Fe2CuSiTeO9 shows an ML-estimated highest zone-centre phonon frequency of around 990 cm^-1. W0.6Mo0.4N0.98 shows an ML-estimated highest zone-centre phonon frequency of around 439 cm^-1.